a Ru(10-11) contact to 1L-GaSe was studied in ML-r2SCAN+rVV10 with HSE06 band edges (remark: this method failed a lab check), where its electron barrier equals 1.0 eV.
a Cd(0001) contact to 1L-HfS2 was studied in ML-r2SCAN+rVV10 with HSE06 band edges (remark: this method failed a lab check), where its electron barrier equals 0.2 eV.
Within ML-r2SCAN+rVV10 with HSE06 band edges, monolayer ZrS3 on Cu3Au(111) (remark: this method failed a lab check) is found to have an electron barrier of 0.1 eV.
a Zr(10-10) contact to 1L-MoSSe (Se side down) was studied in ML-r2SCAN+rVV10 with HSE06 band edges (remark: this method failed a lab check), where its electron barrier equals 0.8 eV.
Within ML-r2SCAN+rVV10 with HSE06 band edges, a graphite contact to 1L-MoS2 (remark: this method failed a lab check) is found to have an electron barrier of 0.4 eV.
Within ML-r2SCAN+rVV10 with HSE06 band edges, a CoSi2(110) contact to 1L-MoSi2N4 (remark: this method failed a lab check) is found to have an electron barrier of 1.1 eV.
Within ML-r2SCAN+rVV10 with HSE06 band edges, a Rh(100) contact to 1L-BiOBr (remark: this method failed a lab check) is found to have an electron barrier of -0.4 eV.
Within ML-r2SCAN+rVV10 with HSE06 band edges, a TaN(100) contact to 1L-SnS (remark: this method failed a lab check) is found to have an electron barrier of 0.7 eV.
Within ML-r2SCAN+rVV10 with HSE06 band edges, an Y(0001) contact to 1L-MoSSe (S side down) (remark: this method failed a lab check) is found to have an electron barrier of 0.6 eV.
a Bi(01-12) contact to 1L-MoS2 was studied in ML-r2SCAN+rVV10 with HSE06 band edges (remark: this method failed a lab check), where its electron barrier equals 0.3 eV.
a Cu3Au(111) contact to 1L-MoS2 was studied in ML-r2SCAN+rVV10 with HSE06 band edges (remark: this method failed a lab check), where its electron barrier equals 0.5 eV.
monolayer α-In2Se3 (octahedral In down) on Mg(0001) was studied in ML-r2SCAN+rVV10 with HSE06 band edges (remark: this method failed a lab check), where its electron barrier equals -0.3 eV.